Surrogate-model predictions

When the rhombohedral ZnPtF6 (01-12)/orthorhombic Ca2Ga2O5 (010) interface is calculated with estimated r2SCAN+rVV10, the work of separation is 1.32 J/m².